Estimates only: a machine-learned model predicted what each named method would give, and no value below is a calculation or measurement. Some random noise has been added.

This section concerns Sb occupying one Si site in the interfacial region of TaCr2/Si(111) (remark: an idealized interface), whose best-site segregation energy (interface minus semiconductor interior) in estimated r2SCAN is -0.68 eV.
The pair binding energy (energy of the isolated neutral defects minus that of the neutral pair) for one Se atom in place of a host Si atom directly beside Li on the Si sublattice in silicon, according to estimated HSE06, is 3.1 eV.
Estimated r2SCAN+rVV10 | an interface holding Cl at an areal density of 6.1 nm^-2 between Ag(001) and fluorite-type CoSi2(111) (remark: this method has passed no lab check, and failed one on pairs that react) | work of separation (relaxed separated slabs minus the joined interface, per unit area, with the impurity on its preferred side) | 0.7 J/m2
The value we adopt for the estimated r2SCAN+rVV10 work of separation (relaxed, with the impurity staying on whichever surface gives the lower energy) of the Co(0001)/TiN(110) (rock salt structure) interface after the addition of B at a dose of 3.2e14 cm^-2 (remark: this method has passed no lab check, and failed one on pairs that react) is 3.5 J/m2.
If estimated HSE06 is used for the 1NN complex of an adsorbed vanadium atom with an added Nb atom on top of the layer in monolayer WS2, the resulting binding energy (energy released when two neutral defects form a neutral pair) is about 3.5 eV.
Entry for Cu3Au(111) on IrO2(110) (rutile structure) with F impurities at 2.5e14 cm⁻² where the two meet (remark: not checked against measurements): estimated r2SCAN relaxed separation work = about 1.45 J/m2.
For the first-neighbour pair formed by an extra B atom between lattice sites and a single P atom replacing N in BN (F-43m) (remark: all defects neutral), estimated HSE06 gives the defect-defect binding energy as 0.70 eV.
Using estimated r2SCAN, we find that the interfacial dopant segregation energy for Be on a host lattice site at the junction of Ni2B and Si(001) (remark: an idealized interface) is about -1.5 eV.
The estimated r2SCAN prediction for the interfacial dopant segregation energy of Be occupying one Si site where TaPt2 meets Si(001) (remark: an idealized interface) is about -1.64 eV.
The relaxed film-substrate work of separation obtained with estimated r2SCAN for the Li(110)/B-ended TiB2(0001) (aluminium diboride structure) junction incorporating a sheet density of 2.5e14 S atoms per cm² (remark: not checked against measurements) is about 4.0 J/m².
